# Approximate values from a learned model for possibly hypothetical materials

Calculations on AgMg(110) on Y2Si2O7(110) (thortveitite structure) with ML-r2SCAN+rVV10 with HSE06 band edges yield a Schottky barrier Φn of 1.81 eV.
With ML-DFT (r2SCAN), we obtain for Mg2CoMn3 (space group Cmcm) a predicted band-gap energy of 0.00 eV.
With ML-DFT (r2SCAN), we obtain for Ir2S2F3 (space group C2/c) (remark: without LO-TO splitting) a highest-frequency Γ mode without LO–TO splitting of 552 cm^-1.
With ML-r2SCAN with hybrid band edges, we obtain for a-PAlO3/GaN (remark: a learned potential made the glass; this method failed a lab check) a conduction band offset (PAlO3 relative to GaN) of 4.11 eV.